{"formula": "AgLi3Ta4O12", "sg": "Im-3", "xc": "ML-DFT (r2SCAN)", "electron effective mass [electron masses]": 0.6}
{"formula": "BaYO(BO3)", "sg": "Pnma", "xc": "ML-DFT (r2SCAN)", "electron effective mass [electron masses]": 0.7}
{"formula": "Mn27H27SO4", "sg": "P1", "xc": "ML-r2SCAN+rVV10", "electron effective mass [electron masses]": 3}
{"formula": "Ce3PdO6", "sg": "R-3", "xc": "ML-DFT (r2SCAN)", "electron effective mass [electron masses]": 34}
{"formula": "As13H11I2N", "sg": "P-1", "xc": "ML-r2SCAN+rVV10", "electron effective mass [electron masses]": 1.4}
{"formula": "Ra2AsAt", "sg": "R-3m", "xc": "ML-r2SCAN+rVV10", "electron effective mass [electron masses]": 0.4}
{"formula": "C13H9Cl2NO3S", "sg": "P-1", "xc": "ML-r2SCAN, without spin-orbit coupling, over all directions", "electron effective mass [electron masses]": 8}
{"formula": "Rb2Ba6Sb5HO", "sg": "I4/mcm", "xc": "ML-r2SCAN+rVV10", "electron effective mass [electron masses]": 1.4}
{"formula": "CuNb3O8", "sg": "P1", "xc": "ML-r2SCAN+U", "electron effective mass [electron masses]": 2.2}
{"formula": "MgCuBr2Cl2", "sg": "P2_1/c", "xc": "ML-r2SCAN+rVV10", "electron effective mass [electron masses]": 12}
{"formula": "CuInAl4Se8", "sg": "C2", "xc": "ML-DFT (r2SCAN)", "electron effective mass [electron masses]": 0.24}
{"formula": "Fe2SBr2", "sg": "P21/m", "xc": "ML-r2SCAN+rVV10", "electron effective mass [electron masses]": 7}
{"formula": "Y2Sc4Te9", "sg": "P-3c1", "xc": "ML-r2SCAN+rVV10", "electron effective mass [electron masses]": 1.3}
{"formula": "AgSmCu2F8", "sg": "I422", "xc": "ML-DFT (r2SCAN)", "electron effective mass [electron masses]": 15}
{"formula": "Cs2NaRhH6", "sg": "P-3m1", "xc": "ML-DFT (r2SCAN)", "electron effective mass [electron masses]": 0.9}
{"formula": "Rb2AsP2", "sg": "Fmmm", "case": "carriers: electrons", "xc": "ML-HSE06 with spin-orbit coupling where it matters, over all directions", "electron effective mass [electron masses]": 0.7}
{"formula": "BiGeS4", "sg": "C2/m", "xc": "ML-DFT (r2SCAN)", "electron effective mass [electron masses]": 0.5}
{"formula": "CsSc5Te8", "sg": "C2/m", "xc": "ML-r2SCAN+rVV10", "electron effective mass [electron masses]": 0.8}
{"formula": "Sn3I4Br2", "sg": "P-3m1", "xc": "ML-r2SCAN+rVV10", "electron effective mass [electron masses]": 0.4}
{"formula": "O6H11N3", "sg": "P-1", "xc": "ML-r2SCAN+rVV10", "electron effective mass [electron masses]": 5}
{"formula": "Fe12H15F3N4O2Sr", "sg": "P-1", "xc": "ML-r2SCAN+rVV10", "electron effective mass [electron masses]": 8}
{"formula": "Ag2SeSO5", "sg": "Pnna", "xc": "ML-r2SCAN+rVV10", "electron effective mass [electron masses]": 1.0}
{"formula": "K2SI6", "sg": "Fm-3m", "xc": "ML-r2SCAN+rVV10", "electron effective mass [electron masses]": 0.25}
{"formula": "SrScAl3O7", "sg": "P21/c", "xc": "ML-HSE06 with spin-orbit coupling where it matters, over all directions", "electron effective mass [electron masses]": 0.5}